Learned estimates of DFT results for materials that may not exist (not simulated directly)

## Zn2O2(110) surface (C2/m), from the bulk band edges
ML-HSE results
ionization potential: 6.8 eV

## C14H14N2O5(001) surface (P-1), from the bulk band edges
ML-r²SCAN+rVV10 results
ionization potential: 5.6 eV

## K2SrNb6Cl18(0001) surface (R-3), from the bulk band edges
ML-r²SCAN results
ionization potential: 4.9 eV

## K3NbTe4 (Pnma), (011) surface, from the bulk band edges
ML-r²SCAN+rVV10 results
ionization potential: 4.4 eV

## Ba2LaCu5S6 (P3), (20-21) surface, from the bulk band edges
ML-r²SCAN results
ionization potential: 4.1 eV

## Sr3Tl2V2O9(100) surface (Pnma), from the bulk band edges
ML-r²SCAN results
ionization potential: 5.9 eV

## Pb2CuF6(311) surface (Cmce), from the bulk band edges
ML-HSE results
ionization potential: 8.1 eV

## As4P7(100) surface (C2/c), from the bulk band edges
ML-HSE results
ionization potential: 5.5 eV